Estimates for ideal, clean interfaces

Within estimated r2SCAN+rVV10, MgB$_{2}$ (10$\bar{1}$0) on an Y$_{2}$C (0001) substrate is found to have a work of separation W$_{sep}$ of 3.73 J/m^2.
Pt$_{6}$Si$_{5}$ (001) on a CaO$_{2}$H$_{2}$ (0001) substrate was studied in estimated r2SCAN+rVV10 (remark: this method failed a lab check: work of separation), where its work of separation W$_{sep}$ equals 0.51 J/m^2.
Li$_{2}$Te (110) on an AlInP$_{2}$ (112) [zincblende (110)] substrate was studied in estimated r2SCAN+rVV10, where its work of separation W$_{sep}$ equals 0.42 J/m^2.
Within estimated r2SCAN+rVV10, Sc (0001) on B-terminated YB$_{2}$ (0001) (aluminium diboride type) (remark: this method has passed no lab check, and failed one on pairs that react) is found to have a work of separation W$_{sep}$ of 7.22 J/m^2.
LiPb (10$\bar{1}$1) on an YSi (010) substrate was studied in estimated r2SCAN+rVV10, where its work of separation W$_{sep}$ equals 1.43 J/m^2.
Within estimated r2SCAN+rVV10, AuZn (100) on a ZnP$_{2}$ (001) substrate (remark: this method failed a lab check: work of separation) is found to have a work of separation W$_{sep}$ of 1.31 J/m^2.
Fm-3m HgPo(100) on Fddd TiGe2(010) was studied in estimated r2SCAN+rVV10, where its work of separation W$_{sep}$ equals 1.18 J/m^2.
Zr$_{2}$Se (010) on a Pd$_{2}$Si (0001) substrate was studied in estimated r2SCAN+rVV10, where its work of separation W$_{sep}$ equals 3.05 J/m^2.
AuZn (100) on a BaCO$_{3}$ (001) substrate was studied in estimated r2SCAN+rVV10 (remark: this method failed a lab check: work of separation), where its work of separation W$_{sep}$ equals 0.44 J/m^2.
NbAs (001) on a TiTc (100) substrate was studied in estimated r2SCAN+rVV10, where its work of separation W$_{sep}$ equals 4.89 J/m^2.
Within estimated r2SCAN+rVV10, ScNi$_{2}$ (100) on a LaSn$_{3}$ (111) substrate is found to have a work of separation W$_{sep}$ of 2.48 J/m^2.
Within estimated r2SCAN+rVV10, I4/mmm HfH2(101) on Fm-3m Ni(100) is found to have a work of separation W$_{sep}$ of 3.88 J/m^2.
Cmcm Zr3AlN(001) on I4/mmm Bi2O2Se(103) was studied in estimated r2SCAN+rVV10 (remark: this method failed a lab check: work of separation), where its work of separation W$_{sep}$ equals 2.8 J/m^2.
HfH$_{2}$ (101) on a ZnGa$_{2}$S$_{4}$ (100) substrate was studied in estimated r2SCAN+rVV10 (remark: this method failed a lab check: work of separation), where its work of separation W$_{sep}$ equals 1.06 J/m^2.
Within estimated r2SCAN+rVV10, Pd (110) on a TaN (10$\bar{1}$1) [P$\bar{6}$2m] substrate is found to have a work of separation W$_{sep}$ of 3.53 J/m^2.
Pnma NiSi(011) on P-3m1 Sc2C(01-11) was studied in estimated r2SCAN+rVV10, where its work of separation W$_{sep}$ equals 3.23 J/m^2.